Output of a DFT surrogate.

monoclinic GeOs$_4$Si$_7$ in No. 9 by ML-r²SCAN -> B$_0$ 213 GPa
triclinic Hf$_7$O$_{16}$Sn in No. 1 by ML-r²SCAN -> average LTC at 300 K excluding isotope scattering, from r2SCAN Boltzmann transport calculations 6.6 W/(m·K)
tetragonal Cs$_9$H$_3$S$_2$Te$_4$ in No. 111 by ML-r2SCAN+rVV10 -> ΔH$_f$ -1.04 eV atom⁻¹
PbTiO$_3$/Ca$_{0.5}$Pb$_{0.5}$SnO$_3$ heterostructure, pseudomorphic on AgNbO$_3$(001) by an ML model of a dielectric-dependent hybrid+SOC (remark: this method failed a lab check) -> VBO (first layer − the second layer) 0.29 eV
Si$_5$Te$_{16}$Se$_{79}$ glass by ML-r2SCAN with HSE06's shift (remark: a learned potential made the glass; this method failed a lab check) -> predicted optical band gap (Tauc) 1.12 eV
tetragonal BiHfNb$_2$ in No. 131 by ML-r2SCAN+rVV10 -> B$_0$ 149 GPa
tetragonal AgBaCaSr$_2$(103) surface in No. 123 by ML-r²SCAN -> surface energy 0.43 J m⁻²
orthorhombic CaO$_3$Ti in No. 62, calcium diffusing interstitially, ion charge: 2, path: the easiest by ML-r2SCAN on a learned potential's paths -> activation energy for migration 0.98 eV
AgHgGaS3 in Cm by ML-GGA-PBEsol -> B$_0$ 63 GPa
tetragonal H$_2$Pd$_2$Pt in No. 139 by ML-r²SCAN -> ΔH$_f$ -0.02 eV atom⁻¹
CoAl on Ga2AsSb(001) by ML-r²SCAN -> areal energy density of the interface 1.34 J m⁻²
triclinic Al$_4$AsKP$_2$Si(011) surface in No. 2 by ML-r2SCAN+rVV10 -> surface energy 0.75 J m⁻²
Al$_{0.5625}$Ga$_{0.4375}$As/AlAs heterostructure, pseudomorphic on In$_{0.125}$Ga$_{0.875}$As(001) by ML-HSE06+SOC (remark: this method failed a lab check) -> VBO (first layer − the second layer) 0.26 eV
amorphous Ga72Al28 oxide by ML-r2SCAN+rVV10 (remark: a learned potential made the glass) -> mass density ρ$_m$ 4.70 g/cc
tetragonal AgAl$_4$Ba$_2$Ni$_3$ in No. 115 by ML-r²SCAN -> predicted energy band gap 0.00 eV
monoclinic Na$_2$O$_3$Zr in No. 15 by ML-r²SCAN -> modulus of rigidity 58 GPa
Be(0001)/delafossite-type PtCoO$_2$(11−20) interface by ML-r2SCAN+rVV10 (remark: this method failed a lab check) -> separation work 3.11 J m⁻²
Sm2SF4 in C2/c, F and S on each other's sites, charge: 0 by ML-r²SCAN -> ΔE for site exchange of a nearby atom pair 2.24 eV
NiAl(110)/K-terminated cubic perovskite-type KMgF$_3$(001) interface by ML-r2SCAN+rVV10 with HSE06 band edges -> E$_c$ − E$_F$ at the interface 4.35 eV
GaSb/Al$_{0.3125}$Ga$_{0.6875}$Sb heterostructure, pseudomorphic on InP(001) by ML-HSE06+SOC (remark: this method failed a lab check) -> VBO (first layer − the second layer) 0.14 eV
cubic Ca$_4$GeSe$_8$Si(211) surface in No. 216 by ML-r²SCAN -> surface energy 0.36 J m⁻²
TlBO2 in P-1 by ML-r2SCAN0 (remark: without LO-TO splitting) -> highest phonon wavenumber at q = 0 (without LO–TO splitting) 1456 cm^-1
monoclinic Ca$_4$N$_2$Sc$_3$SnSr$_2$ in No. 5 by ML-r²SCAN -> modulus of rigidity 24.3 GPa
tetragonal Cu$_3$MnSe$_4$(110) surface in No. 121 by ML-r2SCAN+D4 -> workfunction 5.84 eV
cubic AlPt(100) surface in No. 198 by ML-RPBE -> RPBE-calculated hydrogen adsorption energy ΔE_H* -0.08 eV
50.4Nb$_2$O$_5$-34.7TiO$_2$-14.9Ta$_2$O$_5$ glass (mol%) by ML-r2SCAN with HSE06's shift (remark: a learned potential made the glass; this method failed a lab check) -> predicted optical band gap (Tauc) 4.16 eV
cubic Al$_3$CTi$_3$ in No. 227 by ML-r²SCAN -> Drude plasma frequency 2.00 eV
amorphous SiO$_2$–HfO$_2$ dielectric stack incorporating a layer of Ge–B–O with cation fractions of 75% Ge and 25% B by ML-r²SCAN (remark: a learned potential made the glass; this method failed a lab check; the HfO2 is largely crystalline) -> threshold voltage shift -0.106 V
tetragonal BeGeLi$_2$S$_4$ in No. 121 by ML-r2SCAN+rVV10 -> average LTC at 300 K excluding isotope scattering, from r2SCAN Boltzmann transport calculations 16.3 W/(m·K)
tetragonal AgBa$_2$O$_6$Te in No. 87 by ML-r²SCAN -> valence-band hole effective mass 2.04 m_0
rhombohedral BSc$_3$Se$_6$ in No. 166 by ML-r2SCAN+rVV10 -> ΔH$_f$ -1.40 eV atom⁻¹
Ge$_{64}$Sb$_{10}$Se$_{15}$S$_{11}$ glass by an ML model of a learned potential -> ρ$_{mass}$ 4.73 g/cc